* Fm-3m LaS(100) on P-4m2 InGaAs2(100) [zincblende (110)]: ML-r2SCAN+rVV10 with HSE06 band edges (remark: this method failed a lab check) n-type SBH 0.1 eV